formula; theory; remark; ΔVt [V]
a-SiO2/a-HfO2 (oxide layer: 75% V + 25% P); ML-r2SCAN; "a learned potential made the glass; this method failed a lab check; the HfO2 is largely crystalline"; -0.303